These calculated values have been blurred a little, so none is exact

Task: estimate the approximate HSE06 result for the N_O-H_i complex in monoclinic HfO2.
Answer: stabilization energy of the pair in N_O(-1) + H_i(+1) → N_O–H_i(0) 0.41 eV

Q: What does approximate HSE06 give for the Al vacancy with the Ga-on-Al substitution as its nearest neighbour in α-Al2O3 (remark: Ga_Al–v_Al can rearrange into a lower defect; v_Al can rearrange into a lower defect)?
A: The binding energy in the neutral charge state is 0.36 eV.